Compound	Symmetry	Theory	Wavelength (dip in reflectance) [nm]
intermetallic Pu2PtCu	P2_1/m	ML-r2SCAN	440
intermetallic Sr2CaZn	P4/mmm	ML-r2SCAN	455
Mg2TeAs	R-3m	ML-r2SCAN	481
ScY2La3	P4/mmm	ML-r2SCAN	590